Approximate values from a learned model for real and hypothetical materials (not calculations).

Calculations on Ra3Ga3NbSi2O14 [P321] with ML-DFT (r2SCAN) yield a largest thickness-shear coupling k² of 4.8 %.
With ML-DFT (r2SCAN), we obtain for orthorhombic SrGaON [Pca2$_1$] a largest thickness-shear coupling k² of 3.1 %.
With ML-r²SCAN+U and HSE06, we obtain for ScGe2O5 [Cc] a largest thickness-shear coupling k² of 4.6 %.
With ML-DFT (r2SCAN), we obtain for orthorhombic BaLi$_2$SnS$_4$ [I222] a largest thickness-shear coupling k² of 1.4 %.
Calculations on trigonal BaPtTeO$_6$ [P312] with ML-r²SCAN+U and HSE06 yield a largest thickness-shear coupling k² of 2.2 %.
Calculations on monoclinic SrCdLaSbO$_6$ [Pc] with ML-DFT (r2SCAN) yield a largest thickness-shear coupling k² of 0.8 %.
With ML-DFT (r2SCAN), we obtain for monoclinic Zn$_3$Cd$_3$SiSeS$_7$ [Cm] a largest thickness-shear coupling k² of 2.2 %.
With ML-r²SCAN+rVV10 and r²SCAN, we obtain for tetragonal LiGaSnSe$_4$ [I-4] a largest thickness-shear coupling k² of 1.4 %.
With ML-DFT (r2SCAN), we obtain for orthorhombic PbCaSn$_2$O$_6$ [Pmn2$_1$] a largest thickness-shear coupling k² of 0.9 %.
With ML-r²SCAN+U and HSE06, we obtain for monoclinic Ca$_2$FeAl$_3$O$_8$ [P2$_1$] a largest thickness-shear coupling k² of 3.6 %.
Calculations on MgHg2Cd2Te5 [C2] with ML-DFT (r2SCAN) yield a largest thickness-shear coupling k² of 0.5 %.
Calculations on tetragonal Na$_3$PO$_4$ [P-42$_1$c] with ML-DFT (r2SCAN) yield a largest thickness-shear coupling k² of 1.7 %.
With ML-r²SCAN+U and HSE06, we obtain for huntite-type HoFe3(BO3)4 [R32] a largest thickness-shear coupling k² of 11.7 %.
With ML-DFT (r2SCAN), we obtain for rhombohedral Zn$_4$Se$_3$S [R3m] a largest thickness-shear coupling k² of 0.0 %.
Calculations on InMnNd3S7 [P63] with ML-r²SCAN and HSE06 yield a largest thickness-shear coupling k² of 10.1 %.
With ML-r²SCAN and HSE06, we obtain for monoclinic Li$_2$SnGeS$_4$ [Pc] a largest thickness-shear coupling k² of 3.5 %.
Calculations on monoclinic Li$_3$SnF$_7$ [Cm] with ML-DFT (r2SCAN) yield a largest thickness-shear coupling k² of 3.8 %.
Calculations on monoclinic Li$_2$NiZrSe$_4$ [Pc] with ML-r²SCAN and HSE06 yield a largest thickness-shear coupling k² of 1.8 %.
Calculations on Ra2Ca2SbAsO [I4mm] with ML-r²SCAN+rVV10 and r²SCAN yield a largest thickness-shear coupling k² of 0.9 %.
Calculations on triclinic ZnGaScTeSe$_3$ [P1] with ML-r²SCAN+rVV10 and r²SCAN yield a largest thickness-shear coupling k² of 0.9 %.
Calculations on lutetium metaphosphate [Cc] with ML-DFT (r2SCAN) yield a largest thickness-shear coupling k² of 1.7 %.
Calculations on La3MnAuS7 [P63] with ML-r²SCAN and HSE06 yield a largest thickness-shear coupling k² of 13.4 %.
With ML-DFT (r2SCAN), we obtain for tetragonal MgZnSn$_2$As$_4$ [I-42m] a largest thickness-shear coupling k² of 0.0 %.
Calculations on rhombohedral CaRh$_2$O$_4$ [R3m] with ML-DFT (r2SCAN) yield a largest thickness-shear coupling k² of 10.1 %.
With ML-r²SCAN+rVV10 and r²SCAN, we obtain for tetragonal MgInGaSe$_4$ [I-4] a largest thickness-shear coupling k² of 1.9 %.
With ML-DFT (r2SCAN), we obtain for orthorhombic Mg$_3$Be$_3$Bi$_2$Sb$_2$S$_{12}$ [Pna2$_1$] a largest thickness-shear coupling k² of 1.4 %.
With ML-r²SCAN and HSE06, we obtain for Ba2ZrF8 [I222] a largest thickness-shear coupling k² of 1.3 %.
Calculations on ZnGaAlPoSe3 [P1] with ML-r²SCAN+rVV10 and r²SCAN yield a largest thickness-shear coupling k² of 0.4 %.
With ML-DFT (r2SCAN), we obtain for monoclinic Sm$_3$Si$_2$O$_7$Cl$_3$ [P2$_1$] a largest thickness-shear coupling k² of 2.2 %.
Calculations on MnCrTaO6 [P42nm] with ML-r²SCAN+U and HSE06 yield a largest thickness-shear coupling k² of 0.4 %.
With ML-DFT (r2SCAN), we obtain for monoclinic K$_3$SnF$_7$ [Cm] a largest thickness-shear coupling k² of 1.9 %.